A fitted model's guesses for known or invented materials

Zr12Sc4GaIr4Rh3 (I422) by ML-r2SCAN -> unscreened plasma frequency 1.93 eV
Ge22Se5Te73 glass by ML-r²SCAN+rVV10 (remark: a learned potential made the glass) -> mass density 5.36 g/cm3
Ba2SiSe4 (P31m) by ML-HSE06 -> predicted band gap Eg 3.02 eV
MgB2C2N2 (P-3m1), (10-10) facet by ML-r2SCAN -> surface energy per unit area 2.01 J/m2
solid solution of cadmium in platinum at a temperature of 900 K by ML-r2SCAN -> grain-boundary segregation free energy ΔG_seg -0.18 eV
Sc6NpO12 (R-3) by ML-r²SCAN+U -> predicted band gap Eg 2.76 eV
Al3Y on amorphous HfO2 by ML-r2SCAN (remark: a learned potential made the glass) -> unrelaxed W_sep 2.20 J/m2
PdBi2/Si(001) interface, with Se segregation by ML-r2SCAN -> γ_int 0.48 J/m2
CoRuPd2 (Cm) by ML-r2SCAN -> K0 207 GPa
Sr4Sb2O (I4/mmm) by ML-HSE06 -> electronic part of the relative permittivity (εel) 7.14
Fm-3m Al(100) on R-3 BaSnF6(01-12) by ML-r²SCAN+rVV10 with HSE06 band edges (remark: this method failed a lab check) -> n-type Schottky barrier height 0.61 eV
Mg35Ti6Si2P2 (R3) by ML-r2SCAN -> unscreened plasma frequency 2.11 eV